Output of a DFT surrogate (not calculations)

- RbKTl₂Te₂ (space group P3̄m1, trigonal), (101̄0) slab, from the bulk band edges: ML-HSE06 valence band maximum below the vacuum level 3.53 eV
- two-layer PbS₂ slab: ML-r2SCAN+rVV10 (remark: this method failed a lab check) reversible work of separation per unit interface area 0.324 J/m2
- Rb₅CuO₂S (space group P1̄, triclinic): ML-r2SCAN+rVV10, averaged at 300 K ⟨m_h*⟩ 8.6 mₑ
- amorphous In₀.₄₈W₀.₃₁Si₀.₂₁O₂.₀₇: ML-r2SCAN+rVV10 (remark: a learned potential made the glass) modulus of elasticity 67 GPa